Estimates for ideal, clean interfaces

SnO₂(110) [P4₂/mnm] with a HoHg(110) [Pm3̄m] overlayer by ML-predicted r2SCAN+rVV10 (remark: this method failed a lab check: work of separation) → work of separation W_sep 2.94 J/m^2